Rough figures, taken from calculations and perturbed at random

| formula | system | functional | remark | transition level above valence band (+4/+2) [eV] |
|---|---|---|---|---|
| ferroelectric orthorhombic HfO2 | C(O)–C(O) complex | approximate HSE06 | C_O–C_O(+4) may not be converged; a level of C_O–C_O may be missing | 2.37 |